Estimates for ideal, clean interfaces

Q: What does surrogate r²SCAN+rVV10 give for Nb₃Pt(100) with a V₂GaC(0001) overlayer?
A: The work of separation is 5.1 J/m².